Machine-learning estimates, not calculations

Sn_Ta–V_Ta pair in TaC in Fm-3m (rock-salt) was studied in surrogate r2SCAN, where its kinetic barrier to long-range diffusion equals 4.81 eV. Within estimated HSE06, the nearest-neighbour configuration of one Ga atom in place of a host P atom and a single N atom replacing P in ZB InP is found to have a binding energy with the Fermi level at the valence band's top of 0.36 eV. Ba on Si's site next to P on Si's site in α-quartz SiO2 was studied in ML-predicted HSE06, where its binding energy with the Fermi level at the valence band's top equals -0.01 eV. A complex of Au substituting for Si and O at a C site in 4H-SiC was studied in estimated HSE06, where its binding energy when E_F lies at mid-gap equals 3.22 eV. Within ML-HSE06, an extra Mn atom between lattice sites and a single Co interstitial side by side in silicon (remark: shallow levels aren't counted) is found to have a ε(+1/0) − E_V of 0.81 eV. Cl on N's site next to W on Ga's site in α-GaN was studied in ML-predicted HSE06 (remark: shallow levels aren't counted), where its +5/+4 level, VBM-referenced equals 0.48 eV. A complex of germanium in place of one yttrium atom and an extra, interstitial nickel atom in cubic Y2O3 in Ia-3 was studied in surrogate HSE06, where its complex binding energy, Ge_Y(+1) + Ni_i(+2) → Ge_Y–Ni_i(+3) equals 0.3 eV. A beryllium atom occupying a gallium site next to a V_O vacancy in InGaZnO4 in P2/m (an ordered alloy) was studied in estimated HSE06 (remark: shallow levels aren't counted), where its depth of the +2/+1 level below the CBM equals 2.92 eV. Within surrogate HSE06, Mo on Ga's site next to Ti on Ga's site in β-Ga2O3 (remark: shallow levels aren't counted) is found to have a thermodynamic +3/+2 level above the valence band of 1.69 eV. Within surrogate r2SCAN, Ba(i) carrying total charge +2 in polar orthorhombic HfO2 is found to have a migration barrier of 1.95 eV. The nearest-neighbour configuration of the F-on-O substitution and S substituting for O in cubic In2O3 was studied in ML-HSE06, where its binding energy (positive if they attract) (F_O(+1) + S_O(+6) → F_O–S_O(+7)) equals -1.48 eV. The Cu_Sn-Si_Sn complex in rutile SnO2 was studied in estimated HSE06, where its binding energy of the pair in charge state 0 equals 0.84 eV. Within ML-estimated HSE06, Ga substituting for Ge immediately neighbouring a single Cr interstitial in diamond-cubic Ge in Fd-3m is found to have a binding energy (positive if they attract) (Ga_Ge(-1) + Cr_i(+1) → Ga_Ge–Cr_i(0)) of 0.51 eV. Diffusing Re interstitials, q = +2 in MgO in Fm-3m (rock-salt) was studied in ML-predicted r2SCAN, where its activation energy for migration equals 1.48 eV. The interstitial Ag atom in the +2 charge state in diamond was studied in estimated HSE06, where its kinetic barrier to long-range diffusion equals 2.18 eV. Within surrogate HSE06, Cl on O's site next to a vacancy of O in Si2N2O in Cmc21 is found to have a binding energy of the pair in charge state +1 of 0.18 eV. A single Ta atom replacing Ga adjacent to interstitial N in zinc-blende GaAs was studied in ML-estimated HSE06, where its Fermi-level-dependent binding energy at mid-gap equals 1.25 eV. Within ML-predicted HSE06, In on the Ge site paired with a N atom occupying an O site in tetragonal GeO2 is found to have a charge-neutral pair binding energy of 0.36 eV. C on As's site next to interstitial vanadium (V, which isn't a vacancy) in cubic BAs in F-43m was studied in surrogate hybrid DFT (HSE06), where its binding energy (positive = bound) for C_As⁻ + vanadium_i⁰ -> (C_As-vanadium_i)⁻ equals 0.57 eV. The -1 state of interstitial Ga in fluorite CaF2 was studied in ML-predicted r2SCAN, where its kinetic barrier to long-range diffusion equals 0.76 eV. Within estimated HSE06, W substituting for Al with the P-on-Al substitution as its nearest neighbour in wurtzite AlN (remark: shallow levels aren't counted) is found to have a location of ε(+2/+1) above the valence band edge of 3.32 eV. A nearest-neighbor pair of an extra, interstitial manganese atom and a Mn_Si substitution in β-Si3N4 was studied in ML-predicted HSE06 (remark: shallow levels aren't counted), where its -1/-2 level relative to the VBM equals 4.43 eV. Within estimated HSE06, Zn on the O sublattice as a nearest neighbour of one I atom in place of a host O atom in wurtzite ZnO (remark: shallow levels aren't counted) is found to have a transition level above valence band (+2/+1) of 1.57 eV. Mg_Si with a neighbouring V_Si in NiSi2 (fluorite-type) was studied in ML-estimated r2SCAN, where its migration barrier equals 1.99 eV.